Formula	Space group	System	Functional	Remark	Result
tetragonal Lu2SrH4O2	I4/mmm, #139	(104) face	ML-r2SCAN+U	-	ionization energy 4.43 eV
triclinic Ag10Ge4O13	P-1, #2	interstitial O	ML-r2SCAN with HSE06 band edges	further charges may be stable	transition level above valence band (0/-1) 0.96 eV
Hf4Ta5	I4/mmm	(110) surface	an ML model of the study of adsorption in HSE06+D4 (starting from r2SCAN's structures)	-	adsorption energy of CH3 by HSE06+D4 -0.52 eV
In0.0625Al0.625Ga0.3125As/Al0.4375In0.5625P interface (substrate: GaAs(001))	-	-	ML-HSE06 + spin-orbit coupling	this method failed a lab check	electron barrier from the first layer into the second -0.12 eV
monoclinic Rh2Mg3La7	Cm, #8	-	ML-r2SCAN	-	plasma frequency 1.82 eV
Li2CdGe	Fm-3m	(210) surface	ML-RPBE	-	adsorption energy of OH by RPBE -1.07 eV
cubic HfMnRa2O6	Fm-3m, #225	-	ML-HSE06	-	predicted band gap 3.19 eV
a-Ga–Hf–O (25.1 at.% Ga, 12.4 at.% Hf and 62.5 at.% O)	-	-	ML-r2SCAN+rVV10	a learned potential made the glass	density 6.75 g/cm³
monoclinic C12H14N2O	P21, #4	-	ML-r2SCAN+rVV10	-	hole mass 8.1 m_e
film of ZrIr3 on CdSe (0001)	-	-	ML-r2SCAN	-	interface energy 0.64 J/m²
film of Sc3RuC4 on 3C-SiC (001)	-	-	ML-r2SCAN	-	interface energy 1.58 J/m²
tetragonal Mo3Si5	P4/mmm, #123	-	ML-r2SCAN, from the Fermi surface	-	mean plasma frequency 3.59 eV
RhTe2 contact to 1L-ZrS2	-	-	ML-r2SCAN+rVV10	-	unrelaxed work of separation 0.28 J/m²
film of Ti2N on Ga2AsP (001)	-	-	ML-r2SCAN with HSE06 band edges	this method failed a lab check	electron barrier 1.01 eV
a-Sn–Ga–W–O (25.9 at.% Sn, 4.7 at.% Ga, 2.7 at.% W and 66.8 at.% O)	-	-	ML-r2SCAN+rVV10	a learned potential made the glass	density 6.47 g/cm³
CuGa2 on InP(110)	-	-	ML-r2SCAN with HSE06 band edges	this method failed a lab check	electron barrier 0.40 eV
Ba(110) on HfC(001) (rock salt structure)	-	-	ML-r2SCAN+rVV10	this method failed a lab check	work of separation 1.21 J/m²
PtY deposited on amorphous ZrO2	-	-	ML-r2SCAN	a learned potential made the glass	unrelaxed work of separation 3.14 J/m²
Mg2CuNi2Ge2	Immm	-	ML-r2SCAN	-	shear modulus 46.8 GPa
a-GeTeSe (atomic ratio Ge:Te:Se = 24:16:60)	-	-	ML-r2SCAN+rVV10	a learned potential made the glass	density 4.42 g/cm³
monoclinic C15H13BrN2O	P21, #4	-	ML-HSE06	-	predicted band gap 3.93 eV
tetragonal PdHg (110)/rhombohedral InF3 (01-12) Schottky contact, fit 2	-	-	ML-r2SCAN+rVV10 with HSE06 band edges	this method failed a lab check	electron barrier 1.04 eV
cubic Sc6ZnAs8	Fm-3m, #225	(100) face	ML-RPBE	-	adsorption energy of N by RPBE 0.32 eV
FeNbB metallic glass (atomic ratio Fe:Nb:B = 75:10:15)	-	-	ML-r2SCAN	a learned potential made the glass	formation energy 0.07 eV/atom